Approximate values from a learned model for possibly hypothetical materials (not simulated directly):

[ML-r2SCAN+U] ScTe3O9 (space group Cc): estimated minimum direct band gap = 1.45 eV
[ML-r2SCAN] hexagonal Ba3Ga2O6 (space group P-6m2), for T = 300 K: median phonon lifetime (heat-carrying modes) = 4.15 ps